Mg2Ti3WN6 (R3m) | ML-r2SCAN meta-GGA | bulk modulus B 258 GPa
Sr3GeO5 (P6_3mc) | ML-r2SCAN meta-GGA | bulk modulus B 82 GPa
Ca2TeReO6 (P21/c) | ML-r²SCAN+U | bulk modulus B 129 GPa
LiMg7Cu8Rh8 (P4mm) | ML-r2SCAN meta-GGA | bulk modulus B 126 GPa
W2ScN3 (P4/mmm) | ML-r2SCAN meta-GGA | bulk modulus B 317 GPa
Y4Sc6Ga3As3 (Amm2) | ML-r2SCAN meta-GGA | bulk modulus B 79 GPa
CuIn2SnTe4 (P-3) | ML-r²SCAN+rVV10 | bulk modulus B 33.0 GPa
MgGeSb2 (I-42d) | ML-r2SCAN meta-GGA | bulk modulus B 43.6 GPa
Ba7TmCu4Ir4O24 (Pc) | ML-r²SCAN+U | bulk modulus B 123 GPa
Nb3Al10Sn3O2 (P-6m2) | ML-r2SCAN meta-GGA | bulk modulus B 103 GPa
Sc7Ni2Cu (Cmc2_1) | ML-r2SCAN meta-GGA | bulk modulus B 75 GPa
HfTa5Co4 (P4/mmm) | ML-r2SCAN meta-GGA | bulk modulus B 196 GPa
Ni8Ge9RhB36 (R-3m) | ML-r2SCAN meta-GGA | bulk modulus B 193 GPa
Ti2NiMo7Pd16O51 (I-4m2) | ML-r²SCAN+U | bulk modulus B 186 GPa
RbV5Te8 (C2/m) | ML-r²SCAN+rVV10 | bulk modulus B 44.2 GPa
Rb8LuTh3Br24 (P2_1/c) | ML-r²SCAN+rVV10 | bulk modulus B 15.6 GPa